Estimates, from a fitted model

# ML-estimated bandgap [electron-volts]; ML-estimated bulk modulus B [GPa]; ML-estimated formation enthalpy [eV per atom]; ML-estimated shear modulus [GPa]; ML-estimated Debye temperature [kelvin]
Sb0.4La0.6TeI = 1.16, 26.8, -1.10, 13.1, 149
Zr0.34Ti0.66S3 = 1.25, 45.9, -1.38, 26.7, 321
NaFe(SO4)2 = 2.55, 44.7, -1.73, 30.9, 436
KInTe0.1S1.9 = 2.89, 26.8, -1.13, 13.7, 211
As0.2P0.8 = 0.28, 29.9, -0.04, 23.4, 290
Si0.08Ge0.92O2 = 5.08, 64, -2.04, 37.1, 417
Ba2As1.6Bi0.4Se5 = 1.28, 31.3, -1.15, 17.4, 189
Sn4Al2Te7 = 0.59, 28.7, -0.39, 16.3, 177